Rough figures, taken from calculations and perturbed at random.

The highest transition state energy for dopant hopping that approximate HSE06 assigns to vacancy-mediated nitrogen diffusion on the sulfur sublattice in hexagonal MoS$_{2}$ (P6$_{3}$/mmc, bulk 2H, q=-1, unpaired electrons: 2) is 2.7 eV.
Method: approximate r²SCAN (VASP, relaxed, spin orbit: False); property: ΔΦ$_{Bn}$; structure: In substituting for Si in atomic layer 3 of the interface between amorphous Ti$_{0.50}$Si$_{0.50}$ and Si (site 4, coordinated by 1 Ti and 4 Si, sample 11); value: 0.07 eV.
We report the approximate r2SCAN (4-/2-) thermodynamic transition level above the valence band edge for a missing oxygen atom paired with silicon at the hafnium position in monoclinic HfO$_{2}$ (remark: some electrons of Si_Hf–v_O(-4) may be the host's own) as about 4.75 eV.
In approximate r2SCAN, the metastable (+/2+) thermodynamic transition level above the valence band edge associated with a missing germanium atom paired with silicon at the germanium position in rutile GeO$_{2}$ (P4$_{2}$/mnm) (remark: Si_Ge–v_Ge(+2) can rearrange into a lower defect; Si_Ge–v_Ge can rearrange into a lower defect) is about -0.24 eV.
With exchange and correlation described by approximate r²SCAN (VASP, unrelaxed, k points: 4), the ΔΦ$_{Bn}$ for P for Si in plane 3 (site 1, with 1 Ge and 3 Si as neighbours) at a contact of amorphous Ti0.33(Si,Ge)0.67 on Si0.5Ge0.5, sample 3 is about -0.69 eV.
With approximate r2SCAN, the E$_{rel}$ (lowest found at r = 4.33 Å, q = -1, zero at the nearest pair) for nitrogen at the oxygen position paired with gallium at the aluminum position in α-Al$_{2}$O$_{3}$ (R-3c) is 0.46 eV.
Result for Se for Si in the film (site 6, with 4 Ti and 2 Si as neighbours) at a contact of amorphous Ti0.50Si0.50 on Si, wide sample 5, approximate r²SCAN (VASP, relaxed) level, ΔΦ$_{Bn}$: 0.16 eV.
Going by approximate HSE06, the (0/+) thermodynamic transition level above the valence band edge for carbon at the nitrogen position paired with aluminum at the boron position in h-BN should be 1.2 eV.
System: interstitial sulfur diffusion in cubic ZnSe (F-43m, zinc-blende, q=0); functional: approximate r2SCAN; migration barrier for 3D diffusion: 0.8 eV.
[approximate HSE06] The energy difference ΔE for Si-site substitution in bulk-like Si, measured from the main interface site for an interfacial Mg_Ge or Mg_Si defect in the Ge/Si(111) heterostructure (1.95×10¹⁴ atoms/cm²) is 0.95 eV.
